A fitted model's guesses for known or invented materials (not first-principles results).

[ML-DFT-r2SCAN] Ti3Co2Al3 (P-62m): energy of formation = -0.42 eV/atom
[ML-DFT-HSE06] Cd2V2O7 (P-1): electronic permittivity = 4.17